Predictions of a model fitted to DFT for known or invented materials:

When a Ru (0001) contact to TiS3 monolayer is calculated with ML-r2SCAN+rVV10 with HSE06 band edges (remark: this method failed a lab check), the φBn is 0.1 eV.

When a NiSi2 (111) contact to α-In2Se3 monolayer (octahedral In down) is calculated with ML-r2SCAN+rVV10 with HSE06 band edges (remark: this method failed a lab check), the φBn is -0.4 eV.

We ran ML-r2SCAN+rVV10 with HSE06 band edges on monolayer SnSe2 on Bi(01-12) (remark: this method failed a lab check) and found that its φBn is 0.1 eV.

When monolayer MoSSe (S side down) on Ti3C2Cl2 is calculated with ML-r2SCAN+rVV10 with HSE06 band edges (remark: this method failed a lab check), the φBn is 0.3 eV.

When a Ni (111) contact to arsenene monolayer is calculated with ML-r2SCAN+rVV10 with HSE06 band edges (remark: this method failed a lab check), the φBn is 0.9 eV.

When an As (0001) contact to MoSSe monolayer (Se side down) is calculated with ML-r2SCAN+rVV10 with HSE06 band edges (remark: this method failed a lab check), the φBn is 0.7 eV.

When a Hf (0001) contact to phosphorene monolayer is calculated with ML-r2SCAN+rVV10 with HSE06 band edges (remark: this method failed a lab check), the φBn is 0.8 eV.

We ran ML-r2SCAN+rVV10 with HSE06 band edges on monolayer MoSi2N4 on Ag(111) (remark: this method failed a lab check) and found that its φBn is 0.1 eV.

We ran ML-r2SCAN+rVV10 with HSE06 band edges on a Ti (10-10) contact to MoSe2 monolayer (remark: this method failed a lab check) and found that its φBn is 1.0 eV.

We ran ML-r2SCAN+rVV10 with HSE06 band edges on an Au (100) contact to GeSe monolayer (remark: this method failed a lab check) and found that its φBn is 1.0 eV.

When a TiTe2 contact to GeSe monolayer is calculated with ML-r2SCAN+rVV10 with HSE06 band edges (remark: this method failed a lab check), the φBn is 1.6 eV.

When a Co (0001) contact to Bi2Se3 monolayer is calculated with ML-r2SCAN+rVV10 with HSE06 band edges (remark: this method failed a lab check), the φBn is -0.8 eV.

We ran ML-r2SCAN+rVV10 with HSE06 band edges on a ZrN (100) contact to SnSe2 monolayer (remark: this method failed a lab check) and found that its φBn is 0.0 eV.

When an AuIn2 (111) contact to HfS2 monolayer is calculated with ML-r2SCAN+rVV10 with HSE06 band edges (remark: this method failed a lab check), the φBn is 0.3 eV.

When an Au (100) contact to MoTe2 monolayer is calculated with ML-r2SCAN+rVV10 with HSE06 band edges (remark: this method failed a lab check), the φBn is 0.7 eV.

We ran ML-r2SCAN+rVV10 with HSE06 band edges on a NiSi2 (111) contact to GaTe monolayer (remark: this method failed a lab check) and found that its φBn is 0.9 eV.